# Estimates from a network trained on simulations for materials that may not exist

Compound; Symmetry; Theory; Remark; Gap slope with pressure [meV/GPa]
ZnCdF4; P-1; ML-DFT (r2SCAN); -; 18
CdMg3Te4; P-43m; ML-r2SCAN+rVV10; -; 98
Ca2InAsO; P2_1/m; ML-r2SCAN+rVV10; -; -12
Hf4NiO8; Cmmm; ML-r2SCAN+U; -; -3
CoRhBr6; C2; ML-r2SCAN+U; -; -65
AgLa3F10; Fm-3m; ML-DFT (r2SCAN); -; -5
ScAg2Sb2PS6; P-1; ML-r2SCAN+rVV10; -; -119
Mg6ZnCaO8; Cmmm; ML-r2SCAN+U; -; 45
Ba2MnTeO6; Fm-3m; ML-r2SCAN+U; -; -14
LiSmMo2O8; P2/c; ML-DFT (r2SCAN); 4f levels left out; -8
Lu2Bi4S9; P-3c1; ML-r2SCAN+rVV10; -; -14
MnBeSe2; I-42d; ML-DFT (r2SCAN); -; -43
Y2Ru2O7; Fd-3m; ML-DFT (r2SCAN); -; -5
W2O5I2; C2/c; ML-DFT (r2SCAN); -; -35
FePS4; Pnma; ML-r2SCAN+U; -; -39
NbPO4; P-1; ML-DFT (r2SCAN); -; -2
ordered ZnSnAs1.5P0.5; C2; ML-r2SCAN+rVV10; -; 76
NaMo2(PO4)3; C2; ML-r2SCAN+U; -; 11
ordered AgIn0.5Ga0.5O2; P2/m; ML-DFT (r2SCAN); -; 20
Cs3Al3OSe4S; P-1; ML-DFT (r2SCAN); -; 130
LiBiBr4; C2/m; ML-r2SCAN+rVV10; -; -113
ordered Ba0.8Sr0.2S; P-42m; ML-r2SCAN+rVV10; -; -38
C10H10N4; P-1; ML-r2SCAN+rVV10; -; -109
Ca3CoSnGeS8; P21; ML-r2SCAN+rVV10; -; -37
Ba2GaVO6; Fm-3m; ML-DFT (r2SCAN); -; 12
BaAs3O8; C2/m; ML-r2SCAN+U; -; 21
La2TmGa9C9; R3m; ML-DFT (r2SCAN); 4f levels left out; -3
Fr6H8I2N4S2; P21/c; ML-r2SCAN+rVV10; -; 140
BaSrScTaO6; F-43m; ML-DFT (r2SCAN); -; 16
C12H10NiN8; P-1; ML-r2SCAN+rVV10; -; -73
Li3SnBi3S7; P2/c; ML-DFT (r2SCAN); -; -60